orthorhombic C₃H₁₀Mn₂N₂Se₂ (space group Cmc2₁)
functional: ML-r2SCAN+rVV10
highest lattice vibrational frequency: 3370 1/cm

cubic AlPdTa (space group F-43m)
functional: ML-r2SCAN meta-GGA
highest lattice vibrational frequency: 331 1/cm